Estimated by a model fitted to DFT

With ML-estimated hybrid DFT (HSE06), we obtain for fluorine at an interstitial site paired with a potassium dopant on a boron site in h-boron nitride (P6_3/mmc) an Eb (isolated defects minus complex) for K_B⁰ + F_i⁻ -> (K_B–F_i)⁻ of 2.52 eV. With estimated hybrid DFT (HSE06), we obtain for O on N's site next to interstitial K in wurtzite GaN (P63mc) an Eb (isolated defects minus complex) for O_N⁺ + K_i⁺ -> (O_N–K_i)²⁺ of -0.48 eV. Calculations on Se on Si's site next to interstitial Li in diamond cubic Si (Fd-3m) with ML-hybrid DFT (HSE06) yield an Eb (isolated defects minus complex) for Se_Si⁰ + Li_i⁺ + e⁻ -> (Se_Si–Li_i)⁰ of 0.54 eV. With ML-estimated hybrid DFT (HSE06), we obtain for an indium dopant on a zirconium site paired with a gallium dopant on a zirconium site in m-zirconia an Eb (isolated defects minus complex) for Ga_Zr⁺ + In_Zr⁰ -> (Ga_Zr–In_Zr)⁺ of 1.3 eV.